Machine-learning estimates, not calculations

Within ML-estimated r2SCAN+rVV10, Pd(111) deposited on Pt3Ge(112) is found to have a work of separation of 3.2 J/m².